Learned estimates of DFT results for materials that may not exist

| Formula | Space group | Case | Functional | Estimated gap at face [eV] |
|---|---|---|---|---|
| Gd$_{4}$O$_{12}$Ti$_{3}$(01$\bar{1}$) surface | P$\bar{1}$, triclinic | - | ML-r2SCAN | 3.14 |
| B$_{7}$Li$_{14}$Na$_{7}$O$_{22}$Pb(001) surface | C2/m, monoclinic | - | ML-r2SCAN | 3.10 |
| AlBO$_{3}$(11$\bar{3}$) surface | Pnma, orthorhombic | - | ML-r2SCAN | 5.74 |
| La3Ta2N5S2 | I4/mmm | (101) surface | ML-r2SCAN | 0.60 |
| BeInAlSe4 | I-4 | (114) surface | ML-r2SCAN+rVV10 | 1.61 |
| InAuO3 | R-3 | (01-12) surface | ML-r2SCAN | 0.93 |
| CaF$_{12}$Pd$_{2}$Sn(0001) surface | R$\bar{3}$, rhombohedral | - | ML-r2SCAN+U | 1.00 |
| Rb2BaP4O12 | I-4 | (100) surface | ML-r2SCAN | 5.32 |
| Al$_{2}$Ca$_{2}$LiO$_{8}$Ta(001) surface | P2$_{1}$/m, monoclinic | - | ML-r2SCAN | 4.00 |
| Ag$_{2}$CdS$_{4}$Sn(110) surface | Pna2$_{1}$, orthorhombic | - | ML-r2SCAN | 0.73 |
| Ag$_{3}$AuS$_{2}$(10$\bar{1}$1) surface | R32, rhombohedral | - | ML-r2SCAN | 1.39 |
| Al$_{2}$As$_{4}$Ba$_{3}$(110) surface | C2/c, monoclinic | - | ML-r2SCAN+rVV10 | 1.40 |
| NiHgP2O7 | P-1 | (110) surface | ML-r2SCAN | 2.47 |
| NiO$_{6}$Y$_{3}$(1$\bar{1}$0) surface | P$\bar{1}$, triclinic | - | ML-r2SCAN | 0.64 |
| Nb$_{2}$O$_{5}$(100) surface | C2/c, monoclinic | - | ML-r2SCAN | 2.38 |
| O$_{7}$Sc$_{2}$Si$_{2}$(001) surface | P$\bar{1}$, triclinic | - | ML-r2SCAN | 4.48 |
| Bi$_{2}$MoO$_{6}$(010) surface | C2/m, monoclinic | - | ML-r2SCAN | 1.88 |
| GaInO$_{3}$(10$\bar{1}$0) surface | P6$_{3}$/mmc, hexagonal | - | ML-r2SCAN | 1.65 |
| C6H6I2FeBr2S2 | C2/c | (22-1) surface | ML-r2SCAN+rVV10 | 1.24 |
| CdCl$_{4}$Na$_{2}$(102) surface | Pnma, orthorhombic | - | ML-r2SCAN | 4.17 |
| F$_{6}$NaTa(02$\bar{2}$1) surface | R$\bar{3}$, rhombohedral | - | ML-r2SCAN | 6.82 |
| CoF$_{6}$Si(01$\bar{1}$2) surface | R$\bar{3}$, rhombohedral | - | ML-r2SCAN+U | 3.85 |
| O$_{13}$Si$_{2}$W$_{3}$(10$\bar{1}$0) surface | P31m, trigonal | - | ML-r2SCAN+U | 2.02 |
| half-Heusler RhSbTh(110) surface | - | - | ML-r2SCAN+rVV10 | 0.39 |